Properties predicted by machine learning for possibly hypothetical materials (not simulated directly)

With ML-DFT-r2SCAN, we obtain for rhombohedral MgHfCa17 in R3m an optical absorption per unit volume of a small spherical particle in water between 700 and 1350 nm of 5.45 μm²/μm³.

With ML-DFT-r2SCAN, we obtain for tetragonal La2Au4InGe3 in P-4m2 an optical absorption per unit volume of a small spherical particle in water between 700 and 1350 nm of 6.58 μm²/μm³.